formula	symmetry	case	functional	remark	result
SrLaMgTaO6	Pc, #7	Zr_La defect, at the chemical potential limit most favorable to the defect	ML-r2SCAN with HSE06 band edges	further charges may be stable	defect formation enthalpy with the Fermi energy at midgap 0.20 eV
Ni2F7	C2/c	-	ML-r2SCAN+U	-	estimated energy band gap 1.15 eV
crystalline Nb3HfC4/a-HfSiO4 stack	-	-	ML-r2SCAN	a learned potential made the glass	unrelaxed W_sep 1.14 J/m^2
Cd3Mg5O8	Pmc2_1, #26	-	ML-HSE06	-	estimated energy band gap 2.80 eV
Cu4GaAl	C2/m, #12	-	ML-r2SCAN	-	plasma energy 7.88 eV
MgCu3	Pm-3m, #221	-	ML-r2SCAN	-	electron-phonon resistivity at 300 K 3.37 μΩ·cm
KMgF3 (potassium trifluoromagnesate)	Pm-3m, #221	S_F defect	ML-r2SCAN with HSE06 band edges	further charges may be stable	(0/−) thermodynamic transition level above the valence band edge 5.40 eV
SnCeCuSe4	P2_1/m, #11	-	ML-r2SCAN	-	estimated energy band gap 0.00 eV
La2MgRuO6	Amm2	-	ML-PBEsol+U	without LO-TO splitting	ω_max(Γ) 711 cm⁻¹
Na2RbBi2NbV2O12	C2/c, #15	temperature: 300	ML-r2SCAN	-	isotope-pure κph at T = 300 K, averaged over directions (BTE, r2SCAN) 1.02 W m-1 K-1
Si0.42Hf0.38Ca0.2O1.8 glass	-	-	ML-r2SCAN+rVV10	a learned potential made the glass	density ρ 5.11 g cm⁻³
double perovskite strontium copper tellurate	-	-	ML-r2SCAN+U	-	rigidity modulus 56 GPa
LaYO3 (lanthanum yttriate)	Ibca, #73	O vacancy (v_O) diffusion, ion charge: -2, path: the easiest	ML-r2SCAN on a learned potential's paths	-	migration barrier Em 0.80 eV
Cd8Ga7AlP8S8	P1, #1	neutral v_Al defect, under aluminum-rich conditions	ML-r2SCAN	-	E_f 5.00 eV
non-crystalline Zr0.56Si0.27Ti0.17	-	-	ML-r2SCAN	a learned potential made the glass; the modulus is about 15% above a fully relaxed glass's	Young modulus 116 GPa
Tl3Bi2CrTe6(001) surface	C2/m, #12	-	ML-r2SCAN+rVV10	-	surface energy σ 0.34 J/m^2